orthorhombic Au2O(SeO3)2 [Pba2, #32], point defect H_{i} by ML-HSE (remark: further charges may be stable) → donor level (+/0) above E_v 2.1 eV
a-Ge40S21Sb12Se27 by ML-HSE (remark: a learned potential made the glass) → estimated gap without tail states 1.8 eV
Pt(111) on C(001) (diamond structure) by ML-r2SCAN+rVV10 with HSE06 band edges → n-SBH 4.5 eV
orthorhombic As, single silver impurity atom by ML-r2SCAN+rVV10 → enthalpy of dissolution of the solute from its elemental form 1.0 eV
rhombohedral RbSr4P2I3 [R-3m, #166] by ML-GW (G0W0@r2SCAN) → estimated band-gap energy 3.0 eV
orthorhombic SnGe2B2S7 [Pmm2, #25] by ML-r²SCAN (remark: without LO-TO splitting) → highest Γ-point phonon frequency 835 1/cm
orthorhombic Y5AgGa2 [Pbam, #55] by ML-r²SCAN → E_form -0.4 eV atom⁻¹
Fe [Pm-3n], dilute As solute by ML-r²SCAN → enthalpy of dissolution of the solute from its elemental form -0.1 eV
monoclinic Li3Ni2PtO6 [C2/m, #12] by ML-r2SCAN+U → elastic shear modulus 63 GPa
monolayer arsenene on Y(10-10) by ML-r2SCAN+rVV10 with HSE06 band edges (remark: this method failed a lab check) → n-SBH 1.3 eV
monoclinic Ba3NaTiCu3Si [C2, #5] by ML-r²SCAN → elastic shear modulus 10 GPa
orthorhombic BaCsP3O9 [P2_12_12_1, #19] by ML-r²SCAN → ε_∞ 2.4